Estimated by a model fitted to DFT

ML-estimated r²SCAN+rVV10 predicts that P63mc AlN(10-10) on I4/mmm Ba4As2O(101) has a separation work of 1.44 J m-2.
ML-estimated r²SCAN+rVV10 gives TiSi(210) on LaSn3(100) a separation work of 1.84 J m-2.
ML-estimated r²SCAN+rVV10 gives AlGaAs2(100) [zincblende (110)] on Rb2PtCl6(110) a separation work of 0.44 J m-2.
ML-estimated r²SCAN+rVV10 predicts that orthorhombic CaSnO3(100) on Si(110) has a separation work of 2.76 J m-2.